We used a machine-learned model to estimate what the named method would give for every value below; these are not calculations or measurements. Some random noise has been added.

Result for a vacancy with one N on neighbouring lattice sites in diamond-cubic Ge with Ta at an interstitial site attached (remark: all defects neutral), estimated hybrid DFT (HSE06) level, incremental interstitial binding energy: 4.72 eV.
Density functional theory with estimated hybrid DFT (HSE06) puts the binding energy (energy cost of separating the pair) for neutral defects for a C substitutional on Si paired with a vanadium interstitial defect in zinc-blende GeSi (chemically ordered alloy) at 0.8 eV.
The association energy for neutral pair from neutral constituents (energy cost of separating the pair) obtained with estimated hybrid DFT (HSE06) for the Mg(Si)–Ni(i) pair in zinc-blende SiGe (compositionally ordered alloy) is 1.1 eV.
The predicted binding energy E_b for neutral pair from neutral constituents (positive if bound) for a defect pair of tungsten on the silicon site and interstitial tantalum in zinc-blende Si0.5Ge0.5 (an ordered alloy), using estimated hybrid DFT (HSE06), is about 2.5 eV.
For a vacancy with two P and one Ga on neighbouring lattice sites in α-Ge (remark: all defects neutral), we find the estimated hybrid DFT (HSE06) cumulative binding energy to be about 3.5 eV.
The table lists the estimated hybrid DFT (HSE06) binding energy of the complex (positive = bound) for neutral defects for La on Si's site next to interstitial Co in zinc-blende SiGe (F-43m, an ordered alloy) as 2.2 eV.
The pair binding energy (positive means attraction) for neutral defects for a defect pair of substitutional tungsten and an interstitial oxygen atom in diamond-cubic germanium, according to estimated hybrid DFT (HSE06), is 1.1 eV.
